Neural-network predictions for materials that may not exist (not first-principles results).

Calculations on tetragonal Ba<sub>2</sub>ZnN<sub>2</sub>(110) on top of loellingite FeAs<sub>2</sub>(010) with ML-r2SCAN+rVV10 (remark: this method failed a lab check) yield a work of separation of 0.89 J/m². Calculations on P63mc CdS(10-10) on I4/mcm TlInSe2(110) with ML-r2SCAN+rVV10 (remark: this method failed a lab check) yield a work of separation of 0.37 J/m². Calculations on Im-3m Li(100) on P4/mbm RbAlF4(001) with ML-r2SCAN+rVV10 (remark: this method failed a lab check) yield a work of separation of 0.12 J/m². With ML-r2SCAN+rVV10, we obtain for cubic SiC<sub>2</sub>N<sub>4</sub>(110) on top of tetragonal Ba<sub>3</sub>SiO<sub>5</sub>(110) (remark: this method failed a lab check) a work of separation of 0.94 J/m². Calculations on orthorhombic SiSe<sub>2</sub>(010) on top of orthorhombic PtGe(001), coincidence cell 2 with ML-r2SCAN+rVV10 (remark: this method failed a lab check) yield a work of separation of 0.34 J/m². Calculations on cubic Si(111) on top of cubic GaAs(111)A, coincidence cell 3 with ML-r2SCAN+rVV10 (remark: this method failed a lab check) yield a work of separation of 2.06 J/m². Calculations on cubic Y<sub>2</sub>Ti<sub>2</sub>O<sub>7</sub>(110) on top of zircon-type ZrSiO<sub>4</sub>(100) with ML-r2SCAN+rVV10 (remark: this method failed a lab check) yield a work of separation of 1.12 J/m². Calculations on CsCl-type ThTe(111) on top of hexagonal MoC(10-10) with ML-r2SCAN+rVV10 (remark: this method failed a lab check) yield a work of separation of 3.65 J/m². With ML-r2SCAN+rVV10, we obtain for tetragonal Hf<sub>3</sub>Te<sub>2</sub>(001) on top of rutile RuO<sub>2</sub>(110) (remark: this method failed a lab check) a work of separation of 0.74 J/m². Calculations on body-centered tetragonal In(001) on top of chalcopyrite AgGaTe<sub>2</sub>(101) with ML-r2SCAN+rVV10 (remark: this method failed a lab check) yield a work of separation of 0.62 J/m². With ML-r2SCAN+rVV10, we obtain for I4/mmm Mn3Ga(112) on F-43m GaN(110) (remark: this method failed a lab check) a work of separation of 2.32 J/m². With ML-r2SCAN+rVV10, we obtain for fcc Pt(111) on top of tetragonal SnO<sub>2</sub>(110), coincidence cell 2 (remark: this method failed a lab check) a work of separation of 1.59 J/m². Calculations on cubic TaC(100) on top of GaSe(0001) [P6<sub>3</sub>/mmc] with ML-r2SCAN+rVV10 (remark: this method failed a lab check) yield a work of separation of 0.49 J/m². With ML-r2SCAN+rVV10, we obtain for orthorhombic TiSi(110) on top of cuprite Cu<sub>2</sub>O(111) (remark: this method failed a lab check) a work of separation of 2.66 J/m². With ML-r2SCAN+rVV10, we obtain for cubic ZnGa<sub>2</sub>O<sub>4</sub>(111) on top of tetragonal Cu<sub>2</sub>S(101) (remark: this method failed a lab check) a work of separation of 1.65 J/m². Calculations on rhombohedral Ga<sub>2</sub>O<sub>3</sub>(01-12) on top of tetragonal CuBSe<sub>2</sub>(101) with ML-r2SCAN+rVV10 (remark: this method failed a lab check) yield a work of separation of 0.85 J/m². With ML-r2SCAN+rVV10, we obtain for spinel Mg<sub>2</sub>GeO<sub>4</sub>(110) on top of trirutile MgTa<sub>2</sub>O<sub>6</sub>(101) (remark: this method failed a lab check) a work of separation of 2.32 J/m². Calculations on I4/mmm SrO2(001) on I41/amd In2S3(001) with ML-r2SCAN+rVV10 (remark: this method failed a lab check) yield a work of separation of 0.50 J/m². Calculations on C15 ZrW<sub>2</sub>(100) on top of L10 NbIr(110), coincidence cell 3 with ML-r2SCAN+rVV10 (remark: this method failed a lab check) yield a work of separation of 5.31 J/m². Calculations on bcc Ta(110) on top of orthorhombic RuSb<sub>2</sub>(110) with ML-r2SCAN+rVV10 (remark: this method failed a lab check) yield a work of separation of 3.00 J/m². Calculations on cubic SrTiO<sub>3</sub>(100) on top of tetragonal PtS(101) with ML-r2SCAN+rVV10 (remark: this method failed a lab check) yield a work of separation of 0.98 J/m². Calculations on R-3m B13C2(0001) on Im-3m Fe(100) with ML-r2SCAN+rVV10 (remark: this method failed a lab check) yield a work of separation of 4.56 J/m². With ML-r2SCAN+rVV10, we obtain for tetragonal TiAl(001) on top of rhombohedral CdCl<sub>2</sub>(0001) (remark: this method failed a lab check) a work of separation of 1.63 J/m². Calculations on rhombohedral MgTiO<sub>3</sub>(01-12) on top of cubic BP(110) with ML-r2SCAN+rVV10 (remark: this method failed a lab check) yield a work of separation of 1.38 J/m². With ML-r2SCAN+rVV10, we obtain for P4/mmm Ba2Nb5O9(001) on Pnma Sb2Se3(100) (remark: this method failed a lab check) a work of separation of 0.80 J/m². Calculations on body-centered tetragonal In(110) on top of tetragonal BaTiO<sub>3</sub>(100) with ML-r2SCAN+rVV10 (remark: this method failed a lab check) yield a work of separation of 0.77 J/m². With ML-r2SCAN+rVV10, we obtain for orthorhombic GeSe(001) on top of orthorhombic CuSbS<sub>2</sub>(001) (remark: this method failed a lab check) a work of separation of 0.40 J/m². With ML-r2SCAN+rVV10, we obtain for tetragonal Hf<sub>3</sub>Si<sub>2</sub>(100) on top of tetragonal Ga<sub>2</sub>AsP(100) [zincblende (110)] (remark: this method failed a lab check) a work of separation of 2.54 J/m². Calculations on WC-type ZrTe(11-20) on top of tetragonal CaHI(001) with ML-r2SCAN+rVV10 (remark: this method failed a lab check) yield a work of separation of 0.31 J/m². Calculations on α-Ti<sub>3</sub>AlC<sub>2</sub>(0001) on top of sulvanite-type Cu<sub>3</sub>TaTe<sub>4</sub>(100) with ML-r2SCAN+rVV10 (remark: this method failed a lab check) yield a work of separation of 2.17 J/m². Calculations on chalcopyrite CuAlTe<sub>2</sub>(103) on top of cubic ZnGa<sub>2</sub>O<sub>4</sub>(100) with ML-r2SCAN+rVV10 (remark: this method failed a lab check) yield a work of separation of 1.98 J/m². With ML-r2SCAN+rVV10, we obtain for tetragonal WB(112) on top of tetragonal FePd(100) (remark: this method failed a lab check) a work of separation of 3.95 J/m².